Estimates, from a fitted model

For each compound: ML-estimated high-frequency dielectric constant; ML-estimated formation enthalpy [eV/atom]; ML-estimated Young's modulus [gigapascals]; ML-estimated volume per atom [Å³]; ML-estimated characteristic Debye temperature [K]
Cu2Fe12O22Sr2 = 5.9, -1.81, 170, 10.8, 510
Ba4CeP12 = 9.9, -0.96, 69, 25, 280
GeRh4S8 = 13.8, -0.55, 140, 16.6, 370
SmI2 = 5.1, -1.63, 25, 38, 130
BBaO4Sc = 3.46, -3.41, 120, 13.1, 420
Pb0.53Sn0.47Te = 39.6, -0.34, 62, 32, 180
O14Sm6Sr3Te = 3.98, -3.33, 140, 15.6, 380
CdGeNa2O4 = 2.85, -1.88, 63, 14.3, 340